Estimates from a network trained on simulations for possibly hypothetical materials (not calculations):

ML-r2SCAN gives a dilute W solute in La (P63/mmc) a heat of solution from its element of 1.89 eV.
ML-r²SCAN+rVV10 predicts that Bi0.56Zr0.21Al0.14Pb0.09Ox glass (remark: a learned potential made the glass) has a density of 7.27 g/cm³.
ML-r2SCAN gives crystalline BaRu on amorphous HfO2 with 4.5 O/nm² between them (remark: a learned potential made the glass; this method failed a lab check) an effective work function of 3.37 eV.
ML-HSE06 + SOC gives In0.125Ga0.875As0.1875Sb0.8125/Al0.1875In0.8125As, (001) orientation, at the in-plane lattice constant of InAs (remark: this method failed a lab check) an electron barrier from the first layer into the second of -0.39 eV.
ML-HSE06 predicts that monoclinic potassium tetraiodoaurate (P21/c) has an electronic permittivity of 6.03.
ML-r²SCAN with HSE06 band edges gives a vacancy on the O sublattice in orthorhombic dilithium molybdate (Fddd) (remark: further charges may be stable) a transition level above valence band (0/-1) of 5.39 eV.
ML-RPBE predicts that the (001) surface of Ca2Mo3Si2 (Pmma) has an adsorption energy of O by RPBE of -1.61 eV.
ML-r2SCAN gives a neutral vacancy on the N sublattice in cubic Mo3N16Sc13 (Pm-3m) (nitrogen-rich environment) a defect formation energy of 1.69 eV.
ML-r²SCAN+rVV10 predicts that AgLi2BiF6 (R-3) has a mean electron mass of 1.31 m_e.
ML-r2SCAN predicts that monoclinic IO5ReSe2 (P21/m) has an electronic permittivity by r2SCAN of 5.38.
ML-r²SCAN+rVV10 gives PbGeSe3 (P21/c) a hole mass of 0.88 m_e.
ML-r²SCAN with HSE06's shift gives amorphous As40Ga20Te40 (remark: a learned potential made the glass; this method failed a lab check) a predicted Tauc gap of 0.79 eV.
ML-r2SCAN predicts that orthorhombic Li3Mg2NpS6 (Pmc21) has a mean electron mass of 7.5 m_e.
ML-r²SCAN+rVV10 with HSE06 band edges predicts that the Rb2Te(110)/BaS3(100) heterointerface has a valence offset (film less substrate) of 0.38 eV.
ML-r2SCAN gives monoclinic Ca3CrGaGe4 (Pc) a shear modulus of 36.2 GPa.
ML-r²SCAN+rVV10 gives Ba2PCl(0001) covered by MgTe2O5(001) (remark: this method failed a lab check) a work of separation of 0.35 J/m².